Neural-network predictions (not first-principles results).

ML-r2SCAN with HSE06 band edges run on RhGa/3C-SiC(110) Schottky contact (remark: this method failed a lab check) finished: electron barrier = 0.78 eV
ML-r2SCAN+rVV10 run on amorphous 69.8ZnO–16.3Bi₂O₃–14ZrO₂ (mol%) (remark: a learned potential made the glass) finished: density = 6.77 g/cm³
ML-r²SCAN run on Ti₂Sc₆Er₃Y (I4/mmm, no. 139) finished: plasma frequency = 1.96 eV
an ML model of the study of adsorption in HSE06 (starting from r2SCAN's structures) run on Ta4GaB (P4/mcc), (110) surface finished: adsorption energy of H by HSE06 = -1.11 eV
ML-r²SCAN run on La2ZnO4 (Cmce) finished: bulk modulus = 138 GPa
ML-r2SCAN+rVV10 run on In(101) on MoN(10−11) (δ-MoN structure) (remark: this method failed a lab check) finished: work of separation = 2.09 J/m²
ML-r2SCAN+rVV10 run on Sc(0001)/B-terminated VB₂(0001) interface (remark: this method failed a lab check) finished: work of separation = 5.60 J/m²
ML-r²SCAN run on Ga₂Au₇Zn (I4/mmm, no. 139) finished: bulk modulus = 121 GPa
ML-r²SCAN run on Ir₇Sc₃Si₄ (C2/m, no. 12) finished: plasma frequency = 2.64 eV
ML-r2SCAN+rVV10 run on amorphous Si69Y26Al5 oxynitride with 72% N (remark: a learned potential made the glass) finished: density = 3.66 g/cm³
an ML model of a dielectric-dependent hybrid+SOC run on β-(AlₓGa₁₋ₓ)₂O₃ (x = 0.375)/β-(AlₓGa₁₋ₓ)₂O₃ (x = 0.625), coherently strained to (010)-oriented β-Al₀.₇₅In₀.₅Ga₀.₇₅O₃ (remark: this method failed a lab check) finished: electron barrier from the first layer into the second = 0.49 eV
ML-r²SCAN run on NpCu4Al8 (I4/mmm), (111) surface finished: surface energy = 1.40 J/m²
ML-r2SCAN+U run on BaCo₂Si₂O₈ (P1̄, no. 2) finished: mean electron effective mass = 32 electron masses
ML-r2SCAN with HSE06 band edges run on SrSnS3 (Pnma), Pr on Sr's site (remark: further charges may be stable; 4f levels left out) finished: transition level above valence band (+1/0) = 1.59 eV
ML-r2SCAN+rVV10 run on NpSe₃ homobilayer (remark: this method failed a lab check) finished: work of separation = 0.319 J/m²
ML-r2SCAN+rVV10 run on C₁₀H₁₄ClN₅O₄(100) surface (P2₁/m, no. 11), from the bulk band edges finished: ionization potential = 5.67 eV